Learned estimates of DFT results for possibly hypothetical materials (not calculations):

With ML-DFT (r2SCAN), we obtain for tetragonal Pd4Sc5Zr (space group P4/mmm) a ΔE_f of -0.70 eV per atom.

With ML-DFT (r2SCAN), we obtain for the La_Al + Al_La antisite pair in orthorhombic AlLaO3 (space group Pnma) (charge: 0) a defect formation energy E_form of a closely spaced antisite pair of 7.99 eV.

Calculations on Li2PdO2(001) on top of Ca3V2O8(100) with ML-r2SCAN+rVV10 with HSE06 band edges yield a valence band step from Ca3V2O8 to Li2PdO2 of 2.10 eV.

With ML-DFT (r2SCAN), we obtain for monoclinic Cu3MnO6 (space group P2_1/c) a predicted VBM–CBM gap of 0.00 eV.

Calculations on hexagonal Sb4Zr5 (space group P6_3/mcm) with ML-DFT (r2SCAN) yield a direction-averaged coefficient of linear thermal expansion (CLTE) at room temperature of 10.9 ppm/°C.

Calculations on a (001)-oriented monoclinic KO5Sc3 surface (space group P2_1/m) with ML-r2SCAN+rVV10 yield a specific surface energy of 0.83 J/m^2.

Calculations on K-terminated KMgF3(001) with an Os(0001) overlayer with ML-r2SCAN+rVV10 (remark: this method failed a lab check) yield a work of separation of 0.33 J/m^2.

With ML-DFT (r2SCAN), we obtain for tetragonal Lu2MoO6 (space group I-42m) a ΔE_f of -3.14 eV per atom.

With ML-GW (G0W0@r2SCAN), we obtain for trigonal CaCsO8ReW (space group P3m1) a predicted VBM–CBM gap of 6.55 eV.

With ML-DFT (r2SCAN), we obtain for the (01-15) surface of TaZn2C2 (space group R-3m) an O adsorption energy (r2SCAN) of -0.72 eV.

Calculations on ML BiOBr contacted by Ta2Se with ML-r2SCAN+rVV10 with HSE06 band edges (remark: this method failed a lab check) yield an n-type barrier height of -0.41 eV.

With ML-r2SCAN+rVV10, we obtain for a (10-12)-oriented trigonal Au2STiZr2 surface (space group P-3m1) a work function Φ of 3.91 eV.